Machine-learning estimates, not calculations

TmAu(100) on a HfW2(100) substrate | ML-estimated r²SCAN+rVV10 | interfacial work of separation 3.92 J/m²
I41/amd YSi2(001) on P4mm PbTiO3(100) | ML-estimated r²SCAN+rVV10 (remark: this method failed a lab check: work of separation) | interfacial work of separation 1.49 J/m²
LuIr2(100) on a NiGe(011) substrate | ML-estimated r²SCAN+rVV10 | interfacial work of separation 3.78 J/m²
NbAs2(10-1) on a BaAgP(10-10) substrate | ML-estimated r²SCAN+rVV10 (remark: this method failed a lab check: work of separation) | interfacial work of separation 1.12 J/m²
LaGa2(0001) on a monoclinic MoO2(100) substrate | ML-estimated r²SCAN+rVV10 | interfacial work of separation 2.6 J/m²
Fm-3m TiN(100) on Cmcm KCuO2(010) | ML-estimated r²SCAN+rVV10 (remark: this method failed a lab check: work of separation) | interfacial work of separation 0.26 J/m²
Cmcm ZrSi2(021) on I-42m Cu2CdSiTe4(110) | ML-estimated r²SCAN+rVV10 (remark: this method failed a lab check: work of separation) | interfacial work of separation 1.06 J/m²
I4/mmm ZrAl3(001) on Pm-3m RuAl(100) | ML-estimated r²SCAN+rVV10 | interfacial work of separation 6.03 J/m²
Rb2S(110) on a La2Hf2O7(110) substrate | ML-estimated r²SCAN+rVV10 | interfacial work of separation 0.64 J/m²
ZrAl3(001) on a Pb2ZrTiO6(110) [perovskite (100)] substrate | ML-estimated r²SCAN+rVV10 (remark: this method failed a lab check: work of separation) | interfacial work of separation 2.02 J/m²
ThSe(100) on a SrCaSi(100) substrate | ML-estimated r²SCAN+rVV10 (remark: this method failed a lab check: work of separation) | interfacial work of separation 0.62 J/m²
Ti3O(10-10) on a V5Si3(101) substrate | ML-estimated r²SCAN+rVV10 | interfacial work of separation 4.35 J/m²
Cmcm HfGe2(001) on Pnma LaGaO3(001) | ML-estimated r²SCAN+rVV10 (remark: this method failed a lab check: work of separation) | interfacial work of separation 1.3 J/m²
R3c BiAlO3(11-20) on Pm-3m LaAlO3(110) | ML-estimated r²SCAN+rVV10 | interfacial work of separation 3.69 J/m²
HfGe2(001) on a ScS(100) substrate | ML-estimated r²SCAN+rVV10 | interfacial work of separation 1.44 J/m²
Nb2C(100) on a SmSI(0001) substrate | ML-estimated r²SCAN+rVV10 (remark: this method failed a lab check: work of separation) | interfacial work of separation 1.02 J/m²